crystal, symmetry, functional, plasma frequency [eV]
La₂In₁₁Si₈Ni₃, "P6̄2m, hexagonal", ML-r²SCAN, 2.98